Surrogate-model predictions

CdTe in F-43m, +2 state of Cu interstitial, zinc-blende by estimated HSE06 → migration barrier 0.44 eV
alpha-quartz SiO2 in P3221, substitutional germanium on the silicon sublattice paired with an extra, interstitial beryllium atom by ML-predicted HSE06 → pair binding energy (Ge_Si(0) + Be_i(+1) → Ge_Si–Be_i(+1)) 1.68 eV
wurtzite BeO in P63mc, single W atom replacing Be and a single Zn atom replacing Be on neighbouring sites by surrogate HSE06 → binding energy (Fermi level at the valence band's top) -1.33 eV
α-Al2O3, single Te atom replacing O immediately neighbouring Si on the Al sublattice by ML-HSE06 (remark: shallow levels aren't counted) → -2/-3 ionization level above the VBM 7.73 eV
β-Si3N4, Hf in place of one Si atom beside Ga in place of one Si atom by ML-estimated HSE06 (remark: shallow levels aren't counted) → transition level above valence band (-2/-3) 5.38 eV
wurtzite AlN, In on Al's site next to Sb on Al's site by ML-estimated HSE06 (remark: shallow levels aren't counted) → +2/0 ionization level above the VBM 3.56 eV
SiC, mobile interstitial Co in charge state +2, 3C by ML-predicted HSE06 → migration energy 2.49 eV
monoclinic HfO2 in P21/c, nearest-neighbor pair of an extra, interstitial F atom and an extra, interstitial Cu atom by ML-HSE06 (remark: shallow levels aren't counted) → thermodynamic charge transition level (+2/+1) from the valence band 0.99 eV